P-4m2 InGaAs2(100) [zincblende (110)] on Fm-3m KBr(100) by ML-r²SCAN+rVV10 with HSE06 band edges → VBM of InGaAs2 relative to KBr 2.47 eV
InSe (0001) [P63/mmc]/Si (110) heterointerface by ML-r²SCAN+rVV10 with HSE06 band edges → VBM of InSe relative to Si 0.07 eV
Na3P (10-11)/AlInN2 (100) [wurtzite (11-20)] heterointerface by ML-r²SCAN+rVV10 with HSE06 band edges → VBM of Na3P relative to AlInN2 0.85 eV
Cmcm Al2TiO5(010) on P4mm BaTiO3(210) by ML-r²SCAN+rVV10 with HSE06 band edges → VBM of Al2TiO5 relative to BaTiO3 -1.03 eV
RbHoO2 (10-14)/LaSF (001) heterointerface, fit 2 by ML-r²SCAN+rVV10 with HSE06 band edges (remark: 4f levels left out) → VBM of RbHoO2 relative to LaSF 0.17 eV
CaF2 (111)/BaMg2Bi2 (0001) heterointerface, fit 2 by ML-r²SCAN+rVV10 with HSE06 band edges → VBM of CaF2 relative to BaMg2Bi2 -6.92 eV
BAsO4 (100)/tetragonal BaTiO3 (100) heterointerface by ML-r²SCAN+rVV10 with HSE06 band edges → VBM of BAsO4 relative to BaTiO3 -4.11 eV
InSbS3 (001)/tetragonal BaTiO3 (110) heterointerface by ML-r²SCAN+rVV10 with HSE06 band edges → VBM of InSbS3 relative to BaTiO3 1.04 eV
Ta2O5 (100)/CdTe (110) heterointerface by ML-r²SCAN+rVV10 with HSE06 band edges → VBM of Ta2O5 relative to CdTe -3.18 eV
CaWO4 (001)/Zn3Mo2O9 (001) heterointerface by ML-r²SCAN+rVV10 with HSE06 band edges → VBM of CaWO4 relative to Zn3Mo2O9 -1.07 eV
MgBr2 (0001)/Ta2O5 (100) heterointerface by ML-r²SCAN+rVV10 with HSE06 band edges → VBM of MgBr2 relative to Ta2O5 0.89 eV
La2Si2O7 (001)/La2Zr2O7 (110) heterointerface by ML-r²SCAN+rVV10 with HSE06 band edges → VBM of La2Si2O7 relative to La2Zr2O7 -0.40 eV
InOF (011)/CaMg2N2 (0001) heterointerface by ML-r²SCAN+rVV10 with HSE06 band edges → VBM of InOF relative to CaMg2N2 -2.74 eV
Sb2Se3 (100)/SnO2 (100) heterointerface by ML-r²SCAN+rVV10 with HSE06 band edges → VBM of Sb2Se3 relative to SnO2 2.70 eV
LaOF (101)/CuBS2 (110) heterointerface by ML-r²SCAN+rVV10 with HSE06 band edges → VBM of LaOF relative to CuBS2 -1.57 eV
F-43m ZnTe(110) on F-43m BP(110) by ML-r²SCAN+rVV10 with HSE06 band edges → VBM of ZnTe relative to BP -0.27 eV
HfSe3 (001)/perovskite CaSnO3 (010) heterointerface by ML-r²SCAN+rVV10 with HSE06 band edges → VBM of HfSe3 relative to CaSnO3 1.08 eV
BAs (110)/AgScSe2 (10-14) heterointerface by ML-r²SCAN+rVV10 with HSE06 band edges → VBM of BAs relative to AgScSe2 0.28 eV
RbH (100)/ZnTe (100) heterointerface by ML-r²SCAN+rVV10 with HSE06 band edges → VBM of RbH relative to ZnTe -1.32 eV
K2SnCl6 (111)/UO2F2 (0001) heterointerface by ML-r²SCAN+rVV10 with HSE06 band edges → VBM of K2SnCl6 relative to UO2F2 1.48 eV
Fm-3m KF(100) on P63cm YInO3(11-20) by ML-r²SCAN+rVV10 with HSE06 band edges → VBM of KF relative to YInO3 -3.01 eV
Ca3SiO (110)/GeSb2Te4 (0001) heterointerface by ML-r²SCAN+rVV10 with HSE06 band edges → VBM of Ca3SiO relative to GeSb2Te4 0.58 eV
Ba4As2O (001)/hexagonal CdSe (10-10) heterointerface, fit 2 by ML-r²SCAN+rVV10 with HSE06 band edges → VBM of Ba4As2O relative to CdSe 1.04 eV
Fm-3m SrTe(100) on P42/nmc HfO2(100) by ML-r²SCAN+rVV10 with HSE06 band edges → VBM of SrTe relative to HfO2 3.15 eV
InGaSb2 (100) [zincblende (110)]/MnF2 (110) heterointerface by ML-r²SCAN+rVV10 with HSE06 band edges → VBM of InGaSb2 relative to MnF2 2.63 eV
ZnIn2Se4 (100)/Ca2Ta2O7 (110) heterointerface by ML-r²SCAN+rVV10 with HSE06 band edges → VBM of ZnIn2Se4 relative to Ca2Ta2O7 -0.08 eV
LiF (100)/Bi2Te3 (0001) heterointerface by ML-r²SCAN+rVV10 with HSE06 band edges → VBM of LiF relative to Bi2Te3 -4.16 eV
CuGaO2 (11-20)/PtS (110) heterointerface by ML-r²SCAN+rVV10 with HSE06 band edges → VBM of CuGaO2 relative to PtS -0.37 eV
Cs2PbCl6 (111)/AlSb (100) heterointerface, fit 2 by ML-r²SCAN+rVV10 with HSE06 band edges → VBM of Cs2PbCl6 relative to AlSb -2.18 eV
HfO2 (011) [Pbca]/ferroelectric orthorhombic HfO2 (210) heterointerface, fit 3 by ML-r²SCAN+rVV10 with HSE06 band edges → VBM of the film relative to the substrate -0.13 eV
tetragonal GeO2 (100)/CuGaSe2 (101) heterointerface by ML-r²SCAN+rVV10 with HSE06 band edges → VBM of GeO2 relative to CuGaSe2 -3.33 eV
Cmc21 Si2N2O(100) on Pa-3 PtAs2(100) by ML-r²SCAN+rVV10 with HSE06 band edges → VBM of Si2N2O relative to PtAs2 -2.13 eV